Values estimated by a neural network for possibly hypothetical materials

Calculations on tetragonal Pd2Zn5Mn3Zr6Ba3 (I4/mmm) with ML-DFT (r2SCAN) yield a Debye temperature of 243 K.
Calculations on orthorhombic Al5La3O12 (Pmmn) with ML-DFT (r2SCAN) yield a Debye temperature of 604 K.
With ML-DFT (r2SCAN), we obtain for rhombohedral Cs4CNI3 (R3m) a Debye temperature of 115 K.
Calculations on Ca12Y4Zn3Ru9Pt8 (P4/nmm) with ML-DFT (r2SCAN) yield a Debye temperature of 259 K.